Machine-learning estimates, not calculations

Crystal & Functional & Remark & Work of separation per unit area [J/m²] \\
\hline
film of fcc Pt(111) on rhombohedral BaSiF₆(112̄0) & ML-r2SCAN+rVV10 & this method failed a lab check: work of separation & 0.4 \\
Pm-3m SrHg(111) on P-3m1 PtSe2(0001) & ML-r2SCAN+rVV10 & - & 1.13 \\
film of marcasite-type CuSe₂(101) on L21 Co₂FeAl(100) & ML-r2SCAN+rVV10 & - & 3.21 \\
film of orthorhombic NiSi(001) on cubic ScAs(100) & ML-r2SCAN+rVV10 & - & 1.58 \\